Neither calculated nor measured, every value below is a machine-learned model's estimate of what the named method would find. Some random noise has been added.

In this work, the binding energy (positive if they attract) (between neutral defects) for As on S's site next to Sc on Mo's site in 2H-MoS2 (P63/mmc) at the ML-HSE06 level is 0.2 eV.
In ML-HSE06, the Eb (neutral pair from neutral constituents, positive if bound) associated with the La_Ge-Crᵢ associate in zincblende SiGe (F-43m, chemically ordered alloy) is 1.71 eV.
In ML-HSE06, the complex binding energy (> 0 is attractive) for neutral defects associated with Mn on Si's site next to interstitial N in diamond cubic Si (Fd-3m) is 1.84 eV.
Result for the Sb3V complex in Ge (germanium) with interstitial Ta attached, ML-HSE06 level, neutral-interstitial binding energy: 1.84 eV.
We report the ML-HSE06 binding energy (positive if they attract) (between neutral defects) for the Hf_i–Br_O complex in ordered Hf0.5Zr0.5O2 (No. 7, ordered alloy) as -1.0 eV.
Within the ML-r²SCAN approximation, the segregation energy (final minus initial energy as the dopant leaves the semiconductor interior for the best interface site) for the W interstitial located at the Ge(110)/Cu boundary (remark: an idealized interface) takes the value -2.3 eV.
The interfacial dopant segregation energy for As on the Si sublattice at the interface between Cu and Si(111) (remark: an idealized interface), according to ML-r²SCAN, is -0.28 eV.
Going by ML-r2SCAN+rVV10, the impurity-modified work of separation for TiN(001) on BaO-ended cubic perovskite-type BaTiO3(001) with H impurities at 8.8e14 cm⁻² trapped beneath the film (remark: this method failed a lab check: a work of adhesion's change between two substrates) should be 0.35 J/m².
The ML-r2SCAN+rVV10 number for the relaxed separation energy per unit area of an interface holding Zr at 0.20 monolayer coverage between Co(0001) and rock salt-type TiC(110) (remark: this method has passed no lab check, and failed one on pairs that react) is 3.93 J/m².
In the ML-r²SCAN description of the Zn-on-Si substitution at the interface of Si(001) with an overlayer of TiRu (remark: an idealized interface), the dopant segregation energy (best interface site relative to the semiconductor interior, negative if the interface is preferred) is about -2.2 eV.
Question: For the N–Ag complex (N_{O}–Ag_{i}) in anatase titanium(IV) oxide (#141), what is the E_bind (positive means attraction) for neutral defects in ML-HSE06? Answer: about 2.5 eV.
When the Zn adatom and one Al atom adsorbed on the sheet in adjacent positions in the single-layer WSe2 lattice is treated with ML-HSE06, the neutral complex binding energy is 1.5 eV.
Q: What is the ML-r²SCAN minimum segregation energy (interface minus semiconductor interior, at the most favourable site) for In on the Si sublattice at the junction of Nb3Rh and Si(001) (remark: an idealized interface)? A: -1.2 eV.
Question: For an interface between PdGe and Ge(001) containing a single B atom replacing Ge (remark: an idealized interface), what is the bulk-to-interface segregation energy in ML-r²SCAN? Answer: -0.3 eV.
In the case of Cr(110) on FeB-type TiB(210) with 1.3e15 atoms/cm² of S trapped beneath the film (remark: not checked against measurements), the work of adhesion (energy per area to part the interface into relaxed surfaces, leaving the impurity where the energy is lower) from ML-r²SCAN is about 1.76 J/m².
When the Cu(111)-on-TiSi-ended Mn5Si3-type Ti5Si3(0001) interface carrying an amount of Zr equivalent to 0.56 ML (remark: this method has passed no lab check, and failed one on pairs that react) is treated with ML-r2SCAN+rVV10, the relaxed work of separation (impurity left on the energetically preferred surface) is 3.1 J/m².
The ML-r2SCAN+rVV10 relaxed work of adhesion for an overlayer of Ag(111) on HfO2(111) (baddeleyite type) with B at a dose of 8.2e14 cm^-2 at the buried interface (remark: this method failed a lab check: a work of adhesion's change between two substrates) is 1.1 J/m².
Note on the (Ni_i + Pt_i) complex in zinc-blende Si0.5Ge0.5 (F-43m, cubic, atomically ordered alloy): pair binding energy for neutral defects (energy released on pairing) with ML-HSE06 is about 0.72 eV.
